Estimated by a model fitted to DFT

Compound; Method; Work of separation W_sep [J m-2]
cubic PdSb2(111) covered by hexagonal LaZn5(0001); ML-r2SCAN+rVV10; 2.4